Estimated by a model fitted to DFT

Pt (111)/InF3 (0001) interface / estimated r2SCAN+rVV10 (remark: this method failed a lab check: work of separation) / work of separation (WoS): 0.67 J m-2